These calculated values have been blurred a little, so none is exact

At the approximate HSE06 level, the nearest-neighbour pair of substitutional Nb on the Hf site and interstitial F in baddeleyite-type HfO2 (remark: Nb_Hf–F_i can rearrange into a lower defect; the host may rearrange around F_i(0); F_i can rearrange into a lower defect) shows a binding energy of the neutral pair of 2.33 eV.